Surrogate-model predictions

NdTe(100) on a ZrS₂(0001) substrate; ML-predicted r2SCAN+rVV10 (remark: this method failed a lab check: work of separation); work of separation: 1 J/m²